# Estimates from a network trained on simulations for possibly hypothetical materials (not calculations)

ZrO2-Bi2O3 glass (molar ratio 88.9:11.1) was studied in ML-r2SCAN+rVV10 (remark: a learned potential made the glass), where its average bond length equals 2.166 Å.

Within ML-r2SCAN meta-GGA, amorphous Ni26Ti30Cu15P29 (remark: a learned potential made the glass) is found to have an average bond length of 2.604 Å.

amorphous Si49Zr31La20 oxide was studied in ML-r2SCAN+rVV10 (remark: a learned potential made the glass), where its average bond length equals 2.049 Å.

Within ML-r2SCAN+rVV10, amorphous Fe76Ge24 oxide (remark: a learned potential made the glass) is found to have an average bond length of 1.962 Å.

Within ML-r2SCAN+rVV10, Ta2O5-SiO2-WO3 glass (molar ratio 51.5:39.4:9.1) (remark: a learned potential made the glass) is found to have an average bond length of 1.870 Å.

Within ML-r2SCAN+rVV10, B2O3-doped Al2O3 glass (14 mol% B2O3) (remark: a learned potential made the glass) is found to have an average bond length of 1.768 Å.

W87H13 glass (2.857 g/cm3) was studied in ML-r2SCAN+rVV10 (remark: a learned potential made the glass), where its average bond length equals 2.290 Å.

Within ML-r2SCAN+rVV10, Y0.5Sr0.5O0.76N0.33 glass (remark: a learned potential made the glass) is found to have an average bond length of 2.438 Å.

SiO2-CaO-B2O3-WO3 glass (molar ratio 51.1:31.1:11.1:6.7) was studied in ML-r2SCAN+rVV10 (remark: a learned potential made the glass), where its average bond length equals 1.908 Å.

amorphous Zn71In29 oxide was studied in ML-r2SCAN+rVV10 (remark: a learned potential made the glass), where its average bond length equals 2.045 Å.

glassy Fe66Y19Zr8Ni7 was studied in ML-r2SCAN meta-GGA (remark: a learned potential made the glass), where its average bond length equals 2.817 Å.

amorphous Si63Ta22Mg15 oxide was studied in ML-r2SCAN+rVV10 (remark: a learned potential made the glass), where its average bond length equals 1.771 Å.

amorphous Sc66Hf34 oxide was studied in ML-r2SCAN+rVV10 (remark: a learned potential made the glass), where its average bond length equals 2.105 Å.

Within ML-r2SCAN+rVV10, Al2O3-B2O3-SiO2 glass (molar ratio 65.1:23.6:11.3) (remark: a learned potential made the glass) is found to have an average bond length of 1.721 Å.

Te0.8Mg0.2O1.67N0.09 glass was studied in ML-r2SCAN+rVV10 (remark: a learned potential made the glass), where its average bond length equals 1.988 Å.

Within ML-r2SCAN+rVV10, La2O3-ZnO-Na2O glass (molar ratio 59:36.1:4.9) (remark: a learned potential made the glass) is found to have an average bond length of 2.383 Å.

Se35Ge32Te28As5 glass was studied in ML-r2SCAN+rVV10 (remark: a learned potential made the glass), where its average bond length equals 2.507 Å.

Within ML-r2SCAN+rVV10, S73As20In7 glass (remark: a learned potential made the glass) is found to have an average bond length of 2.298 Å.

glassy Al51Hf36B13 was studied in ML-r2SCAN meta-GGA (remark: a learned potential made the glass), where its average bond length equals 2.837 Å.

HfO2-Bi2O3-SiO2 glass (molar ratio 90.2:3.6:6.2) was studied in ML-r2SCAN+rVV10 (remark: a learned potential made the glass), where its average bond length equals 2.101 Å.

Within ML-r2SCAN+rVV10, Se91As9 glass (remark: a learned potential made the glass) is found to have an average bond length of 2.373 Å.

Ga2O3-Al2O3-In2O3-ZnO glass (molar ratio 60.4:15.1:13.2:11.3) was studied in ML-r2SCAN+rVV10 (remark: a learned potential made the glass), where its average bond length equals 1.926 Å.

Sb48Si28Se24 glass was studied in ML-r2SCAN+rVV10 (remark: a learned potential made the glass), where its average bond length equals 2.614 Å.

amorphous As52Ge13Se35 was studied in ML-r2SCAN+rVV10 (remark: a learned potential made the glass), where its average bond length equals 2.449 Å.